# Approximate values from a learned model for possibly hypothetical materials (not calculations)

We ran ML-DFT (r2SCAN) on orthorhombic ZnTlGaS4 (Cmcm) and found that its bulk modulus B0 is 50.1 GPa.

When tetragonal Ba3Mg2Zn (P4/mmm) is calculated with ML-DFT (r2SCAN), the estimated energy band gap is 0.00 eV.

We ran ML-QSGW on orthorhombic LaCuMgS3 (Cmcm) and found that its estimated energy band gap is 2.99 eV.

When the (010) surface of orthorhombic Nb15MoB16 (Cmm2) is calculated with ML-RPBE, the *OH adsorption energy ΔE from RPBE is -1.59 eV.

When YIr on AlGaN2(0001) is calculated with ML-r2SCAN with HSE06 band edges (remark: this method failed a lab check), the Schottky barrier height for electrons is 1.24 eV.

We ran ML-DFT (r2SCAN) on a neutral missing silicon atom in tetragonal CaPd2Si2 (I4/mmm) (Si-rich limit) and found that its formation energy E_f is 1.87 eV.

When barium silicon oxynitride glass (Si/(Ba+Si) = 0.14, N/(N+O) = 0.12) is calculated with ML-DFT (r2SCAN) (remark: a learned potential made the glass), the static relative permittivity is 18.2.

When S13H14BrI (P21) is calculated with ML-r2SCAN+rVV10, the estimated energy band gap is 2.83 eV.

We ran ML-DFT (r2SCAN) on the (110) surface of tetragonal AgSr2AlTe4 (I-42m) and found that its surface energy per unit area is 0.37 J/m².

When Hf0.55Zn0.29Ge0.16O1.71 glass is calculated with ML-DFT (r2SCAN) (remark: a learned potential made the glass), the static relative permittivity is 16.0.

We ran ML-DFT (r2SCAN) on Zr4Ti8Zn3Ga (Immm) and found that its estimated energy band gap is 0.00 eV.

We ran ML-DFT (r2SCAN) on monoclinic Sb2Au3B (P2_1/m) and found that its bulk modulus B0 is 71 GPa.

When a neodymium atom occupying a calcium lattice site in trigonal Ca3Cu2Zn2As4 (P-3m1) (at the defect's most favorable μ limit) is calculated with ML-r2SCAN with HSE06 band edges (remark: further charges may be stable), the formation energy with the Fermi level at midgap is 0.91 eV.

When CuZn(110) on Sn-ended CaSnO3(010) (orthorhombic perovskite structure) is calculated with ML-r2SCAN+rVV10 with HSE06 band edges, the Schottky barrier height for electrons is 1.32 eV.

We ran ML-r2SCAN+rVV10 on Si–B–C–N glass (31 at.% Si, 6 at.% B, 58 at.% C and 5 at.% N, mass density 2.681 g cm⁻³) (remark: a learned potential made the glass) and found that its elastic modulus is 263 GPa.

When a titanium atom occupying a germanium lattice site in trigonal GeO2 (P3_121) is calculated with ML-PBE0 (remark: further charges may be stable), the trap level Et − Ev (+/0) is 0.91 eV.